Compound; Theory; Free energy of solute segregation to grain boundaries [eV]
H impurity in Mo at T = 850 K; ML-r2SCAN meta-GGA; -0.80